Predictions of a model fitted to DFT for possibly hypothetical materials:

LaSr2Te3 in P-3m1 by ML-r²SCAN+rVV10 => elastic constant (C12) 22 GPa
Co2Sr7Si2Ge in I4/mmm by ML-r2SCAN meta-GGA => elastic constant (C12) 17 GPa
ZnIn2O4 (zinc indate) in P4122 by ML-r2SCAN meta-GGA => elastic constant (C12) 101 GPa
As2PPt6Se3 in P3m1 by ML-r²SCAN+rVV10 => elastic constant (C12) 86 GPa
TaPd2Pt9 in P4/mmm by ML-r2SCAN meta-GGA => elastic constant (C12) 224 GPa
LiAlOS in P4/nmm by ML-r2SCAN meta-GGA => elastic constant (C12) 57 GPa
Er2NiAs2 in P63/mmc by ML-r2SCAN meta-GGA => elastic constant (C12) 87 GPa
WBaMg2O6 in R3 by ML-r²SCAN+U => elastic constant (C12) 90 GPa
AlVO4 (aluminium vanadate) in Cmcm by ML-r2SCAN meta-GGA => elastic constant (C12) 81 GPa
LaSe2 (lanthanum diselenide) in C2/m by ML-r²SCAN+rVV10 => elastic constant (C12) 35 GPa
In5Fe2Sr in Immm by ML-r2SCAN meta-GGA => elastic constant (C12) 37 GPa
Li2GaSi7Au14Se8 in P-1 by ML-r2SCAN meta-GGA => elastic constant (C12) 37 GPa
GaBiAsO6 in P-31c by ML-r2SCAN meta-GGA => elastic constant (C12) 136 GPa
IrBi4 in R-3m by ML-r²SCAN+rVV10 => elastic constant (C12) 35 GPa
CaSiN2 (calcium silicon nitride) in Pna21 by ML-r2SCAN meta-GGA => elastic constant (C12) 107 GPa
TbNbB in I4/mmm by ML-r2SCAN meta-GGA => elastic constant (C12) 79 GPa